Machine-learning estimates for real and hypothetical materials

hexagonal Hf3ScWC5 (P63/mmc, No. 194) was studied in ML-PBEsol, where its K_0 equals 259 GPa. Within ML-r²SCAN+U, Sr2NbMoO6 (C2/m) is found to have a hole effective mass of 2.61 m_e. Within ML-r²SCAN+rVV10, non-crystalline 56.1Al2O3·19.3K2O·24.6SrO (remark: a learned potential made the glass) is found to have a modulus of elasticity of 72 GPa. A (0001)-oriented surface of trigonal PuHf2Cr2Te2S6 (P-31m, No. 162) was studied in ML-r2SCAN, where its WF equals 5.18 eV. Within an ML model of a dielectric-dependent hybrid + SOC, the calcium hafnate/La0.5Bi0.5ScO3 interface on Ca0.5Pb0.5Zr0.5Ge0.5O3(001) (remark: this method failed a lab check) is found to have a conduction band offset ΔE_c (positive if lower in CaHfO3) of -1.61 eV. Within ML-r²SCAN with HSE06 band edges, diamond(111) covered by Nb5Sb4 (remark: this method failed a lab check) is found to have an n-type Schottky barrier height of 4.02 eV. orthorhombic Ca3MgInTe4 (Amm2, No. 38) was studied in ML-r²SCAN+rVV10, where its K_0 equals 36.3 GPa. Within ML-r2SCAN, hexagonal K3TmSi2O7 (P63/mcm, No. 193) is found to have a CBM effective mass of 0.55 m_e. Within ML-r²SCAN+rVV10, Gd2Os (Fm-3m) is found to have a predicted band-gap energy of 0.00 eV. Within ML-HSE06 + SOC, the In0.5Ga0.5P/In0.3125Al0.6875As interface on GaAs(001) (remark: this method failed a lab check) is found to have a valence band offset ΔE_v (positive if lower in In0.3125Al0.6875As) of -0.25 eV. ferric oxide (01-12) grown on magnesium aluminate (111) was studied in ML-r²SCAN+rVV10 (remark: this method failed a lab check), where its W_sep equals 2.44 J m-2. Within ML-r²SCAN+rVV10, trigonal GaSeO2F (P3, No. 143) is found to have a CBM effective mass of 1.01 m_e.